Rough figures, taken from calculations and perturbed at random

C on O's site next to Y on Hf's site in monoclinic HfO2 (P21/c) was studied in approximate HSE, where its complex binding energy (positive = bound) for C_O²⁻ + Y_Hf¹⁻ -> (C_O-Y_Hf)³⁻ equals -0.83 eV.